Rough figures, taken from calculations and perturbed at random

Calculations on interstitially diffusing Pd in the 0 charge state in wurtzite BeO with approximate r2SCAN yield a rate-limiting migration barrier (within the (0 0 1) plane) of 0.73 eV.
Calculations on a vacancy on the C sublattice and a single Be atom replacing C side by side in C (Fd-3m) with approximate HSE06 yield an energy of the +1/0 transition above the valence band top of -0.86 eV.
With approximate r2SCAN, we obtain for Be in interstitial configuration carrying total charge +2 in HfO2 (Pca21) (polar orthorhombic) a migration enthalpy (along [0 0 1]) of 0.82 eV.
With approximate HSE06, we obtain for one Al atom in place of a host Si atom and a single Ga atom replacing Si side by side in silicon a binding energy for Al_Si(-1) + Ga_Si(-1) → Al_Si–Ga_Si(-2) of -0.48 eV.
With approximate HSE06, we obtain for the nearest-neighbour pair of the C-on-Si substitution and substitutional B on the Si site in β-Si3N4 a binding energy evaluated at the valence band's top of 0.77 eV.
Calculations on interstitial Al atoms in the +3 charge state in Sc2O3 (bixbyite) with approximate r2SCAN yield a diffusion barrier (in all three dimensions) of 1.41 eV.
With approximate r2SCAN, we obtain for Fe migration by the interstitial mechanism in SiO2 (P3221) (α-quartz, charge +2, unpaired electrons: 4) an activation energy for migration (along [0 0 1]) of 0.21 eV.
With approximate HSE06, we obtain for a complex of copper substituting for gallium and a hydrogen atom at an interstitial site in zinc-blende GaAs (F-43m) an equilibrium binding energy at the valence band's top of 0.88 eV.